However they are worded, all statements below give machine-learned estimates of the named method's results, not calculations or measurements. Some random noise has been added.

ML-hybrid DFT (HSE06) | the S–H complex (S_O–H_i) in cuprite (cuprous oxide) | binding energy (positive if they attract) (between neutral defects) | 0.0 eV
When a single SeV defect in diamond-cubic Ge (Fd-3m) with interstitial Mn attached is treated with ML-hybrid DFT (HSE06), the trap binding energy (last interstitial only, all species neutral, positive if trapped) is 3.65 eV.
Modelling Pd at an interstitial site adjacent to a substitutional Fe impurity at the Sr site (Pd<sub>i</sub>–Fe<sub>Sr</sub>) in tetragonal SrTiO<sub>3</sub> (I4/mcm) with ML-hybrid DFT (HSE06), one finds that the E<sub>bind</sub> (neutral defects, energy released on pairing) is 2.6 eV.
In this work, the binding energy (positive if they attract) (between neutral defects) for Te on P's site next to interstitial Sc in zinc-blende GaP (F-43m) at the ML-hybrid DFT (HSE06) level is -0.1 eV.
For copper(111) in contact with Ta-terminated ditantalum nitride (0001) across an interface containing 0.62 ML of F (remark: this method has passed no lab check, and failed one on pairs that react), the relaxed work of separation (impurity left on the energetically preferred surface) expected from ML-r2SCAN+rVV10 is 0.42 J m⁻².
We report the ML-hybrid DFT (HSE06) E_bind for neutral pair from neutral constituents (isolated defects minus complex) for the vacancy-manganese pair (V_O–Mn_Zr) in baddeleyite (zirconium(IV) oxide) as about 3.5 eV.
